Machine-learning estimates for known or invented materials.

* Mn4CuNiPt14Au2 [P-4m2]: ML-DFT-r2SCAN stiffness coefficient c66 91.5 GPa
* Sc3PdCu2Mn3 [P-62m]: ML-DFT-r2SCAN plasmonic quality factor −ε_1/ε_2 at 633 nm 0.21
* Y3Ti2Mn4 [C2/m]: ML-DFT-r2SCAN modulus of the electron spin polarization P(E_F) 0.3 %
* Ba2La5Zn10InNi2 [R-3m]: ML-DFT-r2SCAN E_coh 2.81 eV/atom